ScCo deposited on O-terminated diamond(001) by ML-r2SCAN → interface energy E_int -5.93 J/m2
LaGa0.75Sc0.25O3–Ca0.5Pb0.5ZrO3 heterointerface, strained to LaGaO3 (001) by an ML model of a dielectric-dependent hybrid + spin-orbit coupling (remark: this method failed a lab check) → CBM of Ca0.5Pb0.5ZrO3 relative to LaGa0.75Sc0.25O3 -1.10 eV